Surrogate-model predictions

compound, theory, remark, result
hexagonal TaB2(10-12) grown on antiperovskite Na3OCl(100), estimated r²SCAN+rVV10, this method failed a lab check: work of separation, separation work 1.93 J m⁻²
Sc(0001)/N-terminated Ta2N(11−21), estimated r²SCAN+rVV10, "this method has passed no lab check, and failed one on pairs that react", ideal work of separation (W_sep) 3.73 J m⁻²
orthorhombic Nb2C(100) grown on cubic ZrRh3(100), estimated r²SCAN+rVV10, -, separation work 4.38 J m⁻²
Pm-3m LaZn(110) on P63/mmc V2AlC(0001), estimated r²SCAN+rVV10, -, separation work 3.13 J m⁻²
cubic YMg(100) grown on rocksaline MgMoN2(0001), estimated r²SCAN+rVV10, this method failed a lab check: work of separation, separation work 2.44 J m⁻²
P63/mmc Ru2B3(10-11) on Cmcm Zr3AlN(001), estimated r²SCAN+rVV10, -, separation work 4.09 J m⁻²
tetragonal Mo3B2(201) grown on cubic Ag3PO4(110), estimated r²SCAN+rVV10, this method failed a lab check: work of separation, separation work 2.33 J m⁻²
cubic FeNi3(111) grown on hexagonal Hf2S(0001), estimated r²SCAN+rVV10, -, separation work 4.59 J m⁻²